# Values estimated by a neural network for possibly hypothetical materials

compound, symmetry, system, functional, remark, result
NbNdO₄, I4₁/a, -, ML-r2SCAN, 4f levels left out, predicted bandgap energy 4.63 eV
IMn₃B₄O₁₂, R3, T/K = 300, ML-r²SCAN+U, -, lattice contribution to thermal conductivity in the isotopically pure limit 6.2 W/m-K
largely disordered PbZr on amorphous HfO2 with 7 O/nm² between them, -, -, ML-r2SCAN, a learned potential made the glass, unrelaxed interfacial separation energy per unit area 3.75 J/m^2
Sn₄ZnBe₇Ge₄Sb₁₆, P-1, -, ML-r2SCAN, -, predicted bandgap energy 0.23 eV
Bi₃Th₅ (11-22) surface, P6₃/mcm, -, ML-r²SCAN+rVV10, -, surface energy σ 1.11 J/m^2
H in Ta at 750 K, -, -, ML-r2SCAN, -, grain boundary segregation free energy -0.60 eV
MgS0.375Se0.625/InAs0.25P0.75 on GaAs(001), -, -, ML-HSE06 + SOC, this method failed a lab check, CBM of InAs₀.₂₅P₀.₇₅ relative to MgS₀.₃₇₅Se₀.₆₂₅ -0.77 eV
P-3m1 BaMg2Bi2(0001) on P4/nmm BaHfN2(001), -, -, ML-r²SCAN+rVV10, this method failed a lab check, separation work 1.15 J/m^2
monolayer PdS2 on NbS2, -, -, ML-r²SCAN+rVV10, -, unrelaxed separation energy per unit area 0.31 J/m^2
BL MoCu₂S₄, -, -, ML-r²SCAN+rVV10, this method failed a lab check, interfacial work of separation 0.282 J/m^2
LuV2N2, R-3m, (01-15) surface, ML-r2SCAN, -, work function 3.19 eV
Ti₅N₆, Cmme, -, ML-r2SCAN, -, shear elastic modulus 168 GPa
PtTa₂Sr₆N₄, C2/m, -, ML-r2SCAN, -, ρ(300 K) 56 μΩ cm
amorphous 67.4MgO-23.9SiO₂-8.7Sc₂O₃ (mol%), -, -, ML-r2SCAN, a learned potential made the glass, ΔE_form -3.03 eV/atom
Nb₄Y₂O₁₁ (10-1) surface, C2/c, -, ML-r²SCAN+U, -, ionisation energy 4.02 eV
amorphous Ga13Sn3Te84, -, -, ML-r²SCAN+rVV10, a learned potential made the glass, modulus of elasticity in tension 21.2 GPa
Ti19N20, I4/m, (001) surface, an ML model of the study of adsorption in HSE06+D4 (starting from r²SCAN's structures), -, adsorption energy of sulfur from HSE06 with the D4 dispersion correction -0.96 eV
Ta₂Se/1L-ZrNCl contact, -, -, ML-r²SCAN+rVV10, -, unrelaxed separation energy per unit area 0.31 J/m^2
TbCo3Ga2, P6/mmm, (11-20) surface, ML-r2SCAN, -, work function 3.97 eV
Ti₃Ta₃B₈I₄, Amm2, -, ML-r2SCAN, -, shear elastic modulus 36.8 GPa
SrAl2F8, I-4, -, ML-HSE06, -, predicted bandgap energy 9.52 eV
Zr₆CdN₄ (10-1) surface, C2/m, -, an ML model of the study of adsorption in HSE06 (starting from r²SCAN's structures), -, HSE06-calculated oxygen adsorption energy ΔE_O -2.75 eV
Ca₃P₂O₈, Pm, -, ML-r2SCAN, -, average electron effective mass 0.57 m_0
a-Si₅₆Se₄₄, -, -, ML-r²SCAN+rVV10, a learned potential made the glass, ρ 3.18 g cm⁻³